At the ML-r2SCAN+rVV10 level, C₈H₈CuN₆O₄ in P2₁/c, no. 14 shows a VB1–VB2 splitting of 0.00 eV.
According to ML-r2SCAN+rVV10, TiK₄P₂O₈F₄ in C222₁, no. 20 has a VB1–VB2 splitting of 0.00 eV.
According to ML-DFT-r2SCAN, Zn₃ZrTh₂Sr₆N₁₀ in Pnna, no. 52 has a VB1–VB2 splitting of 0.00 eV.
According to ML-DFT-r2SCAN, WHo₂O₆ in P2/c, no. 13 has a VB1–VB2 splitting of 0.00 eV.
According to ML-DFT-r2SCAN, In₆Be₂Ca₈O₁₉ in P6₃/mmc, no. 194 has a VB1–VB2 splitting of 0.00 eV.
At the ML-r2SCAN+rVV10 level, Cu₂C₄Hf₂H₃SCl in P-1, no. 2 shows a VB1–VB2 splitting of 0.21 eV.
At the ML-DFT-r2SCAN level, PuSrTl₂O₆ in Fm-3m, no. 225 shows a VB1–VB2 splitting of 0.30 eV.
At the ML-DFT-r2SCAN level, CoGaB₂O₆ in R-3, no. 148 shows a VB1–VB2 splitting of 0.05 eV.
According to ML-DFT-r2SCAN, AmCrO₆ in C2, no. 5 has a VB1–VB2 splitting of 0.17 eV.
At the ML-DFT-r2SCAN level, WGa₂N₄ in I-4, no. 82 shows a VB1–VB2 splitting of 0.17 eV.
At the ML-DFT-r2SCAN level, Mg₂KRb₂F₇ in I4/mmm, no. 139 shows a VB1–VB2 splitting of 0.00 eV.
At the ML-r2SCAN+rVV10 level, Cd₃Te₂Se in P3m1, no. 156 shows a VB1–VB2 splitting of 0.00 eV.
According to ML-r2SCAN+rVV10, C15H15IN4O4 in P-1 has a VB1–VB2 splitting of 0.05 eV.
According to ML-DFT-r2SCAN, K2Li2Pr2O5 in Cmcm has a VB1–VB2 splitting of 0.00 eV.
According to ML-DFT-r2SCAN, Cs4Te6Se3S9O2 in P21 has a VB1–VB2 splitting of 0.00 eV.
According to ML-r2SCAN+rVV10, BiK₂RbCl₆ in R3, no. 146 has a VB1–VB2 splitting of 0.62 eV.
At the ML-DFT-r2SCAN level, NaPTeO₅ in P-1, no. 2 shows a VB1–VB2 splitting of 0.23 eV.
At the ML-DFT-r2SCAN level, CoV₂TlRa₂O₁₁ in I4/m, no. 87 shows a VB1–VB2 splitting of 0.03 eV.
At the ML-r2SCAN+rVV10 level, Re17H12O4 in P-1 shows a VB1–VB2 splitting of 0.06 eV.
At the ML-r2SCAN+rVV10 level, Rb₃S₂F in P4/mmm, no. 123 shows a VB1–VB2 splitting of 0.00 eV.
At the ML-r2SCAN+rVV10 level, C₅H₅IrTe₄ in C2/c, no. 15 shows a VB1–VB2 splitting of 0.03 eV.
According to ML-DFT-r2SCAN, AuPO₄ in C2/c, no. 15 has a VB1–VB2 splitting of 0.08 eV.
According to ML-r2SCAN+rVV10, Pb₆Rb₂Cs₄I₃Br₁₅ in P4/nbm, no. 125 has a VB1–VB2 splitting of 0.16 eV.
At the ML-DFT-r2SCAN level, Nd₂GeB₂O₈ in Pbcn, no. 60 shows a VB1–VB2 splitting of 0.00 eV.